# Estimates from a network trained on simulations for real and hypothetical materials (not calculations)

With ML-HSE06, we obtain for Br on Se's site in Mg2ZnSeS2 (Cmc21) (remark: further charges may be stable) a transition level above valence band (+1/0) of 3.68 eV. Calculations on interstitial O in Dy2Mo3O12 (Pba2) with ML-HSE06 (remark: further charges may be stable; 4f levels left out) yield a transition level above valence band (+1/0) of 1.42 eV. With ML-HSE06, we obtain for the point defect Pd_i in Cs2PdSb2 (Cmcm, orthorhombic) (remark: further charges may be stable) a transition level above valence band (+1/0) of 0.51 eV. With ML-r2SCAN+rVV10 with HSE06 band edges, we obtain for interstitial H in NOF3 (P21/c) (remark: further charges may be stable) a transition level above valence band (+1/0) of 3.95 eV. Calculations on the point defect Cl_O in lithium peroxide (Li2O2) (C2/m, monoclinic) with ML-r2SCAN with HSE06 band edges (remark: further charges may be stable) yield a transition level above valence band (+1/0) of 1.19 eV. Calculations on V on Na's site in NaPbB5O9 (P21/c) with ML-HSE06 (remark: further charges may be stable) yield a transition level above valence band (+1/0) of 4.41 eV. Calculations on the point defect Sb_Ga in chalcopyrite silver gallium telluride with ML-HSE06 (remark: further charges may be stable) yield a transition level above valence band (+1/0) of 0.51 eV. With ML-DD-RSH-CAM, we obtain for the point defect Nb_Hf in Ca6HfO8 (Fm-3m, cubic) (remark: further charges may be stable) a transition level above valence band (+1/0) of 5.31 eV. Calculations on P on Ga's site in Ga2AsP (R3m) with ML-HSE06 (remark: further charges may be stable) yield a transition level above valence band (+1/0) of 1.09 eV. With ML-HSE06, we obtain for N vacancy in S2SnGeN4 (Pmn21) (remark: further charges may be stable) a transition level above valence band (+1/0) of 1.59 eV. Calculations on the point defect Zr_Bi in BiSb3O9 (P21/m, monoclinic) with ML-DD-RSH-CAM (remark: further charges may be stable) yield a transition level above valence band (+1/0) of 4.06 eV. With ML-r2SCAN with HSE06 band edges, we obtain for the point defect Rb_As in Rb4Cu2BiAs (Amm2, orthorhombic) (remark: further charges may be stable) a transition level above valence band (+1/0) of 0.83 eV. Calculations on interstitial H in K2UO2(P2O7) (Pmmn) with ML-HSE06 (remark: further charges may be stable) yield a transition level above valence band (+1/0) of 2.91 eV. With ML-r2SCAN with HSE06 band edges, we obtain for the point defect F_O in barium magnesium niobate (Ba3MgNb2O9) (P-3m1, trigonal) (remark: further charges may be stable) a transition level above valence band (+1/0) of 3.91 eV. Calculations on the point defect Te_As in BaMg2As2 (P-3m1, trigonal) with ML-HSE06 (remark: further charges may be stable) yield a transition level above valence band (+1/0) of 1.69 eV. Calculations on the point defect Eu_Ba in barium pyroarsenate (Ba2As2O7) (P-1, triclinic) with ML-r2SCAN with HSE06 band edges (remark: further charges may be stable) yield a transition level above valence band (+1/0) of 2.93 eV.